| Compound | Symmetry | System | Functional | Result |
|---|---|---|---|---|
| orthorhombic CaGeN2(041) surface | No. 64 | - | ML-r²SCAN | surface energy per unit area 1.32 J/m² |
| monoclinic TiPd3In | No. 15 | - | ML-r²SCAN | estimated band-gap energy 0.00 eV |
| tetragonal ZnGe3Pt3Se13 | No. 136 | - | ML-HSE06 | estimated band-gap energy 1.25 eV |
| monoclinic ZnSnSbP | No. 9 | - | ML-r2SCAN and r2SCAN+rVV10 | static εr 16.0 |
| orthorhombic Zr3Ag3Te2S3Cl8 | No. 57 | - | ML-r2SCAN+rVV10 | shear modulus of elasticity 11.8 GPa |
| interface between Au(001) and fluorite-type BaF2(110) | - | - | ML-r2SCAN+rVV10 with HSE06 band edges | n-type Schottky barrier 4.90 eV |
| cubic manganese | No. 217 | single titanium impurity atom | ML-r²SCAN | solution energy referenced to the solute's elemental chemical potential -0.53 eV |
| monoclinic FeAlO3(010) surface | No. 14 | - | ML-r²SCAN | surface energy per unit area 1.47 J/m² |